A fitted model's guesses for real and hypothetical materials (not simulated directly).

Crystal & Symmetry & Theory & Remark & Result \\
\hline
CaGa2Te4 & I422 & ML-r2SCAN+rVV10 & - & me* 0.218 m0 \\
Pnma Sr2Ge(100) on F-43m InSb(110) & - & ML-r2SCAN+rVV10 & this method failed a lab check & interfacial work of separation 1.11 J/m^2 \\
Li3Cu2Sb2 & P-4m2 & ML-r²SCAN & - & bulk elastic modulus 60 GPa \\
RaNbO3(110) surface & Pm-3m & ML-r2SCAN+rVV10 & - & surface energy γ 1.68 J/m^2 \\
Mg2Sc14Al5Zn2In & Pm & ML-r²SCAN & - & shear modulus 44.2 GPa \\
non-crystalline Ag0.37Se0.63 & - & ML-r2SCAN+rVV10 & a learned potential made the glass & E 31.8 GPa \\
KSb3 & P-1 & ML-r2SCAN+rVV10 & - & ΔEf -0.29 eV atom⁻¹ \\
BaCaTi2O6 & C2/c & ML-HSE & - & estimated energy band gap 5.62 eV \\
TlGdSe4 & Pna21 & ML-r2SCAN+rVV10 & - & effective mass (holes) 0.65 m0 \\
1L-PdS2 contacted by NiSi2(111) & - & ML-r2SCAN+rVV10 with HSE06 band edges & this method failed a lab check & Schottky barrier height for electrons 0.69 eV \\
non-crystalline As0.42Sb0.26Te0.13Se0.19 & - & ML-HSE & a learned potential made the glass & estimated bandgap energy with band tails omitted 1.45 eV \\
amorphous Pd58Ti21Al13Sc8 oxide & - & an ML model of a learned potential & - & mass density ρm 4.18 g/cm³ \\